Estimates, from a fitted model

Table. ML-estimated second-order elastic constant C11 [gigapascals].
LiPbF3: 100
NaGaF4: 94
Ni0.86Ga0.14: 236
LuTaS4: 108
Cs2LiAlCl6: 29.7
RhCoNi: 300
Al0.92Si0.08V: 240
YbAlB2Au2: 221
Nb0.57Cr0.43 [Im-3m]: 320
NbTiPd: 233
Nb0.12Ru0.88 [Im-3m]: 464
YGeAl5: 136
Tb0.1Pr0.9: 51
Be2GeMo2O10: 131
ZrSrY [Im-3m]: 53
CeGa3: 137